Q: What does ML-DFT-r2SCAN give for tetragonal intermetallic CaMgAgMn₂ (I4̄m2)?
A: The bulk elastic modulus is 50.0 GPa.

Task: estimate the ML-DFT-HSE06 result for monoclinic Zn₃Sb₂P₄(010) (Pc) (from the bulk band edges).
Answer: ionization energy 4.99 eV

Task: estimate the ML-DFT-r2SCAN result for LiSmP4N8 (Pnma).
Answer: shear modulus 101 GPa

Task: estimate the ML-r²SCANh result for rhombohedral Tl₂U₃HfO₁₂ (thallium uranium hafnium oxide) (R3̄m) (remark: without LO-TO splitting).
Answer: highest Γ-point phonon frequency 863 cm-1

Task: estimate the ML-r²SCAN+rVV10 result for the (100) surface of monoclinic Ca₂(CH₂O₂N)(BO₃) (C2).
Answer: surface energy per unit area 0.68 J/m^2

Task: estimate the ML-DFT-r2SCAN result for rhombohedral InTaO₄ (indium tantalum oxide) (R3̄) (calculated at 300 K).
Answer: isotopically pure lattice thermal conductivity 6.9 W/(m K)

Task: estimate the ML-r²SCAN+U result for PrCrTeO6 (P-31c) (remark: without LO-TO splitting).
Answer: highest Γ-point phonon frequency 738 cm-1

Task: estimate the ML-DFT-r2SCAN result for Cd2Zn2PSe2Br (P2221).
Answer: shear modulus 18.6 GPa

Q: What does ML-DFT-r2SCAN give for a dilute Ga impurity in Pd?
A: The ΔH_sol (elemental solute reference) is -2.02 eV.

Task: estimate the ML-r²SCAN+rVV10 with HSE06 band edges result for Nb(110) on GeO2(110) (rutile structure).
Answer: Schottky barrier to the conduction band 0.49 eV

Task: estimate the ML-DFT-r2SCAN result for amorphous Co40Fe46Ta14 (remark: a learned potential made the glass; the modulus is about 15% above a fully relaxed glass's).
Answer: E-modulus 161 GPa

Q: What does ML-DFT-r2SCAN give for monoclinic La₂Ir₂Ge₂C (C2/m)?
A: The electrical resistivity at 300 K is 55 μΩ cm.

Q: What does ML-r²SCAN with HSE06 band edges give for oxygen-site fluorine (F_O) in monoclinic CdV₂O₆ (cadmium vanadium oxide) (C2/m) (remark: further charges may be stable)?
A: The ε(1+/0) − Ev is 2.24 eV.

Task: estimate the ML-r²SCAN+U result for Cr2Ti3Sn(PO4)6 (P1).
Answer: bulk elastic modulus 126 GPa

Task: estimate the ML-DFT-r2SCAN result for SiO₂/HfO₂ (amorphous, oxide dipole layer with Nb/Na = 75/25) (remark: a learned potential made the glass; this method failed a lab check; the HfO2 is largely crystalline).
Answer: ΔVth -0.650 V

Task: estimate the ML-HSE06+SOC result for In0.0625Al0.9375As0.5P0.5/In0.25Al0.75As on InP(001) (remark: this method failed a lab check).
Answer: CBO (In₀.₂₅Al₀.₇₅As − In₀.₀₆₂₅Al₀.₉₃₇₅As₀.₅P₀.₅) 0.36 eV

Q: What does ML-DFT-r2SCAN give for tetragonal BaTe₃ (barium telluride) (P4̄2₁m) (calculated at 300 K)?
A: The isotopically pure lattice thermal conductivity is 0.71 W/(m K).

Q: What does ML-DFT-r2SCAN give for trigonal LaDy₃Sc₈S₁₆ (lanthanum dysprosium scandium sulfide) (P3̄m1)?
A: The bulk elastic modulus is 79 GPa.

Task: estimate the ML-DFT-PBEsol result for monoclinic SrCr₅Cu₅N₄ (strontium chromium copper nitride) (C2).
Answer: ΔEf -0.34 eV/atom

Task: estimate the ML-DFT-r2SCAN result for orthorhombic Pr₂SnO₅ (praseodymium tin oxide) (Pnma).
Answer: electron effective mass 0.47 m_e

Task: estimate the ML-DFT-r2SCAN result for monoclinic Mn₃FeB₄ (manganese iron boride) (Pm) (remark: without LO-TO splitting).
Answer: highest Γ-point phonon frequency 762 cm-1

Q: What does an ML model of the study of adsorption in HSE06 (starting from r²SCAN's structures) give for the (210) surface of orthorhombic ZrPtSb (zirconium platinum antimonide) (Pnma)?
A: The adsorption energy E_ads of H at the HSE06 level is -0.48 eV.

Q: What does ML-DFT-r2SCAN give for the (0001) surface of CaTiO3 (R-3)?
A: The ionization energy is 3.99 eV.

Task: estimate the ML-DFT-r2SCAN result for triclinic Ru₂HfAl₂B₂ (ruthenium hafnium aluminum boride) (P1).
Answer: ΔEf -0.67 eV/atom